## trigonal Te(10$\bar{1}$0) deposited on cubic FeSi(100)
ML-r²SCAN+rVV10 results
remark: this method failed a lab check
work of separation: 1.82 J/m²

## cubic RuAl(110) deposited on tetragonal MgF$_2$(100)
ML-r²SCAN+rVV10 results
remark: this method failed a lab check
work of separation: 0.48 J/m²

## α2-Ti$_3$Al(10$\bar{1}$0) deposited on rhombohedral LaCuO$_2$(11$\bar{2}$0), fit 4
ML-r²SCAN+rVV10 results
remark: this method failed a lab check
work of separation: 2.53 J/m²

## tetragonal MoSi$_2$(001) deposited on orthorhombic V$_3$B$_4$(001)
ML-r²SCAN+rVV10 results
remark: this method failed a lab check
work of separation: 4.83 J/m²

## trigonal NiTe$_2$(0001) deposited on cubic CoSi$_2$(110), fit 2
ML-r²SCAN+rVV10 results
remark: this method failed a lab check
work of separation: 1.39 J/m²

## R-3 Ba2BiSbO6(01-12) on P63/mmc SrIn2P2(10-10)
ML-r²SCAN+rVV10 results
remark: this method failed a lab check
work of separation: 0.82 J/m²

## I-42m Ag2BaGeS4(001) on P63/m Si3N4(10-10)
ML-r²SCAN+rVV10 results
remark: this method failed a lab check
work of separation: 1.22 J/m²

## Pmmn Ag3Sn(001) on Fm-3m GeTe(100)
ML-r²SCAN+rVV10 results
remark: this method failed a lab check
work of separation: 0.79 J/m²